## PdCr in contact with hafnium oxide
ML-r²SCAN results
remark: a learned potential made the glass; this method failed a lab check
effective work function: 4.27 eV

## R-3m RbLaSe2(10-11) on I41/a SrWO4(001)
ML-r2SCAN+rVV10 with HSE06 band edges results
valence offset (film less substrate): 3.14 eV

## PbZr0.5Ti0.5O3/Ba0.5Sr0.5Zr0.25Sn0.75O3 heterojunction, pseudomorphic on La0.5Bi0.5ScO3(001)
an ML model of a dielectric-dependent hybrid+SOC results
remark: this method failed a lab check
electron barrier from the first layer into the second: 0.54 eV

## N-doped Co at 600 K
ML-r²SCAN results
free energy of segregation to grain boundaries: -0.63 eV

## TcW3O8 in P63mc
ML-r2SCANh results
formation energy: -1.94 eV per atom

## Ag2TaAl in P63/mmc
ML-r²SCAN results
estimated band gap: 0.00 eV

## indium arsenide (110)/iron interface
ML-r²SCAN results
interface energy: 3.24 J/m²

## face-centered cubic Al, Rh at infinite dilution
ML-r²SCAN results
heat of solution from its element: -2.19 eV